Estimates for ideal, clean interfaces

lanthanum(001) coating on lanthanum gallate (100) / surrogate r2SCAN+rVV10 (remark: this method failed a lab check: a work of adhesion's change between two substrates) / work of separation 2.16 J/m²
Fm3̄m gold(110) covered by P4/mmm NbRu(111) / surrogate r2SCAN+rVV10 / work of separation 3.94 J/m²
P3̄m1 titanium diselenide (0001) covered by P6₃/mmc titanium(101̄1) / surrogate r2SCAN+rVV10 / work of separation 2.71 J/m²
Fm3̄m magnesium sulfide (100) covered by I4₁/a calcium molybdate (001) / surrogate r2SCAN+rVV10 / work of separation 1.04 J/m²
P6₃/mmc ZrNi₃(101̄1) covered by Im3̄m tantalum(100) / surrogate r2SCAN+rVV10 / work of separation 5.46 J/m²
P4/mmm NbRu(110) covered by Pnma titanium monoboride (210) / surrogate r2SCAN+rVV10 / work of separation 4.79 J/m²
P4̄m2 AlInAs₂(100) [zincblende (110)] covered by Pm3̄m TiRe(100) / surrogate r2SCAN+rVV10 (remark: this method failed a lab check: work of separation) / work of separation 3.42 J/m²
R-3 Mo3Te4(10-11) on Cmcm ScSi(001) / surrogate r2SCAN+rVV10 / work of separation 1.19 J/m²
R3c BiAlO₃(112̄0) covered by Pnma gadolinium scandate (100) / surrogate r2SCAN+rVV10 / work of separation 3.14 J/m²
I4/mmm Sr₄As₂O(001) covered by Cmcm vanadium monoboride (010) / surrogate r2SCAN+rVV10 (remark: this method failed a lab check: work of separation) / work of separation 1.35 J/m²
P63/mcm Y5Si3(0001) on Fddd RuGa2(001) / surrogate r2SCAN+rVV10 (remark: this method failed a lab check: work of separation) / work of separation 2.61 J/m²
P-6m2 TaN(10-10) on Pm-3m MgPd(110) / surrogate r2SCAN+rVV10 / work of separation 1.79 J/m²
P4₁2₁2 silica(001) covered by P2₁3 PdGa(110) / surrogate r2SCAN+rVV10 (remark: this method failed a lab check: work of separation) / work of separation 1.44 J/m²
Fd3̄m germanium(110) covered by P6̄m2 niobium nitride (101̄0) / surrogate r2SCAN+rVV10 (remark: this method failed a lab check: work of separation) / work of separation 1.31 J/m²
Pmmn TaNi3(001) on P4/mbm Hf3Ge2(111) / surrogate r2SCAN+rVV10 / work of separation 4.09 J/m²
I4/mmm Y2BiO2(001) on Fm-3m Pd(100) / surrogate r2SCAN+rVV10 / work of separation 3.57 J/m²
F4̄3m indium antimonide (111)A covered by Fm3̄m tantalum carbide (100) / surrogate r2SCAN+rVV10 (remark: this method failed a lab check: work of separation) / work of separation 0.84 J/m²
Fm3̄m xenon(110) covered by P4/mmm FeNi(001) / surrogate r2SCAN+rVV10 (remark: this method failed a lab check: work of separation) / work of separation 0.02 J/m²
Pm3̄m FeNi₃(110) covered by P4₂/mnm molybdenum dioxide (101) / surrogate r2SCAN+rVV10 / work of separation 2.58 J/m²
P4̄m2 AlInP₂(100) [zincblende (110)] covered by Fd3̄m silicon(110) / surrogate r2SCAN+rVV10 / work of separation 2.54 J/m²
lithium(110) coating on lanthanum aluminate (101̄4) / surrogate r2SCAN+rVV10 (remark: this method failed a lab check: a work of adhesion's change between two substrates) / work of separation 1.34 J/m²
P4₁2₁2 MgAs₄(100) covered by Fm3̄m copper(100) / surrogate r2SCAN+rVV10 (remark: this method failed a lab check: work of separation) / work of separation 1.49 J/m²
I4/mmm TiGa₃(112) covered by Pnma nickel monosilicide (001) / surrogate r2SCAN+rVV10 / work of separation 2.65 J/m²
Pm3̄m SrTl(110) covered by P6₃/mmc magnesium(101̄0) / surrogate r2SCAN+rVV10 / work of separation 1.22 J/m²